Estimates, from a fitted model

ML-estimated fundamental band gap [eV]
Ba3Sn0.58Sb2.42Se8 1.02
Mg$_3$Sb$_{1.46}$Bi$_{0.54}$ 0.35
MoCl$_6$ 2.11
Ce$_2$Te$_{2.85}$S$_{0.15}$ 1.08
LiAgIn$_2$Ge$_{0.4}$Si$_{0.6}$S$_6$ 2.73
SrCdSnSe$_4$ 2.08
GaSiTe 1.47
Mn$_{0.16}$TePb$_{0.84}$ 0.45
ZnS0.95Se0.05 3.50
Sc$_2$Ti$_{0.01}$Zr$_{0.99}$O$_5$ 5.08
Cu$_3$Sb$_{0.7}$V$_{0.3}$S$_4$ 1.01
BaPr$_2$Ti$_3$O$_{10}$ 3.30
MgCs2HfTe4 2.04
Al$_{0.07}$Ga$_{1.93}$O$_3$ 5.03
Cs$_4$Ge(FS$_3$)$_4$ 2.56
CuZn$_3$O$_4$ 2.44
GdAg$_9$Te$_6$ 0.54
RbTb9(Cd2Se9)2 1.90
Y4AlSbS9 2.14
Pd$_3$N$_4$ 0.81
AgSe 0.82
CsBaSb 1.50
NiGeN2 1.83
KNdSc$_3$Cu$_3$Se$_{10}$ 0.83